| crystal | method | hole barrier from SrMg2Bi2 into BaGeF6 [eV] |
|---|---|---|
| trigonal SrMg2Bi2(0001)/rhombohedral barium hexafluorogermanate (01-12) heterostructure | ML-r²SCAN+rVV10 with HSE06 band edges | 7.04 |